Learned estimates of DFT results (not calculations).

| Crystal | Method | Remark | Dens. [g/cm^3] |
|---|---|---|---|
| a-Hf$_{0.6}$Zr$_{0.23}$Si$_{0.11}$Y$_{0.06}$O$_{1.97}$ | ML-r2SCAN+rVV10 | a learned potential made the glass | 7.57 |